Machine-learning estimates, not calculations

{"compound": "monoclinic HfO₂", "system": "Na(Hf)-Nᵢ complex", "method": "ML-estimated HSE06 hybrid DFT", "association energy (neutral defects, energy cost of separating the pair) [eV]": 4.86}
{"compound": "h-BN", "space_group": "No. 194", "system": "Cl(N)-Hf(B) complex", "method": "estimated HSE06 hybrid DFT", "remark": "shallow levels aren't counted", "(+/-) transition level above the valence band [eV]": 4.47}
{"compound": "monoclinic ZrO₂", "space_group": "No. 14", "system": "Sc(Zr)-Naᵢ complex", "method": "ML-HSE06 hybrid DFT", "remark": "shallow levels aren't counted", "(+/0) donor level above the valence band [eV]": 0.4}
{"compound": "theta-Al₂O₃", "system": "As(O)-Mg(Al) complex", "method": "ML-predicted HSE06 hybrid DFT", "association energy (neutral defects, energy cost of separating the pair) [eV]": 2.55}
{"compound": "Ge", "space_group": "Fd-3m", "system": "Sr migration by the interstitial mechanism, diamond-cubic, charge +2", "method": "ML-predicted r2SCAN meta-GGA", "migration barrier [eV]": 1.47}
{"compound": "Al₅Y₃O₁₂", "space_group": "No. 230", "system": "Cr interstitial migration, garnet, neutral", "method": "ML-r2SCAN meta-GGA", "migration barrier [eV]": 0.72}
{"compound": "α-quartz SiO₂", "system": "V(O)-Naᵢ complex", "method": "ML-HSE06 hybrid DFT", "remark": "shallow levels aren't counted", "(0/-) acceptor level below the conduction band [eV]": 1.23}
{"compound": "ZrN", "space_group": "No. 225", "system": "diffusion of N-site Sc via N vacancies, rock-salt", "method": "surrogate r2SCAN meta-GGA", "migration barrier [eV]": 4}
{"compound": "2H-MoS₂", "system": "Ca(Mo)-Hf(Mo) complex", "method": "estimated HSE06 hybrid DFT", "remark": "shallow levels aren't counted", "(2-/3-) triple acceptor level below the conduction band [eV]": 0.1}
{"compound": "4H-SiC", "space_group": "No. 186", "system": "Ga(Si)-Nᵢ complex", "method": "ML-predicted HSE06 hybrid DFT", "remark": "shallow levels aren't counted", "(0/-) acceptor level below the conduction band [eV]": 1.39}
{"compound": "TiN", "space_group": "Fm-3m", "system": "W migration by the vacancy mechanism, rock-salt, on N's site, paired with a vacancy of N", "method": "ML-predicted r2SCAN meta-GGA", "migration barrier [eV]": 3.74}
{"compound": "rhombohedral LaAlO3", "space_group": "R-3c", "system": "Re on Al's site next to interstitial Mn", "method": "ML-estimated HSE06 hybrid DFT", "association energy ((Re(Al)-Mnᵢ)• formed from Re(Al)• + Mnᵢ×, energy cost of separating the pair) [eV]": 0.82}
{"compound": "GaN", "system": "O(N)-Mnᵢ complex", "method": "ML-HSE06 hybrid DFT", "association energy ((O(N)-Mnᵢ)••• formed from O(N)• + Mnᵢ••, energy cost of separating the pair) [eV]": -1.32}
{"compound": "tetragonal GeO₂", "system": "Li(Ge)-Ti(Ge) complex", "method": "estimated HSE06 hybrid DFT", "remark": "shallow levels aren't counted", "(2-/3-) triple acceptor level below the conduction band [eV]": 1.96}
{"compound": "hexagonal La₂O₃", "space_group": "No. 164", "system": "Si(La)-Sn(La) complex", "method": "ML-HSE06 hybrid DFT", "remark": "shallow levels aren't counted", "(2+/0) transition level above the valence band [eV]": 3.51}
{"compound": "zinc-blende GaAs", "space_group": "F-43m", "system": "Be on Ga's site next to Hf on Ga's site", "method": "ML-HSE06 hybrid DFT", "association energy ((Be(Ga)-Hf(Ga))× formed from Be(Ga)′ + Hf(Ga)•, energy cost of separating the pair) [eV]": 0.32}
{"compound": "ZrHfO₄", "space_group": "No. 7", "system": "Ca(Hf)-N(O) complex, ordered alloy phase", "method": "surrogate HSE06 hybrid DFT", "association energy ((Ca(Hf)-N(O))•• formed from Ca(Hf)′′ + N(O)••••, energy cost of separating the pair) [eV]": 2.16}
{"compound": "HfSiO₄", "space_group": "No. 141", "system": "Al(Hf)-Zn(Hf) complex", "method": "ML-predicted HSE06 hybrid DFT", "association energy ((Al(Hf)-Zn(Hf))′′′ formed from Al(Hf)′ + Zn(Hf)′′, energy cost of separating the pair) [eV]": -0.47}
{"compound": "monoclinic Ga₂O₃", "system": "Be(Ga)-Crᵢ complex", "method": "surrogate HSE06 hybrid DFT", "association energy ((Be(Ga)-Crᵢ)••• formed from Be(Ga)× + Crᵢ•••, energy cost of separating the pair) [eV]": 1.56}
{"compound": "Si", "system": "Ti(Si)-Cᵢ complex", "method": "estimated HSE06 hybrid DFT", "remark": "shallow levels aren't counted", "acceptor ionization energy (0/-) [eV]": 1.01}
{"compound": "bixbyite In₂O₃", "space_group": "No. 206", "system": "Ti(In)-Ti(In) complex", "method": "estimated HSE06 hybrid DFT", "association energy (neutral defects, energy cost of separating the pair) [eV]": -0.25}
{"compound": "SnO₂", "space_group": "No. 136", "system": "Cr interstitial migration, rutile, +6 charge state", "method": "ML-r2SCAN meta-GGA", "migration barrier [eV]": 1.16}
{"compound": "InP", "system": "Hf(In)-Pᵢ complex", "method": "surrogate HSE06 hybrid DFT", "remark": "shallow levels aren't counted", "(2+/+) double donor level above the valence band [eV]": 0.52}
{"compound": "zinc-blende GaP", "space_group": "F-43m", "system": "Sc on Ga's site next to a vacancy of Ga", "method": "ML-estimated HSE06 hybrid DFT", "association energy ((Sc(Ga)-V(Ga))′′ formed from Sc(Ga)× + V(Ga)′′, energy cost of separating the pair) [eV]": 0.19}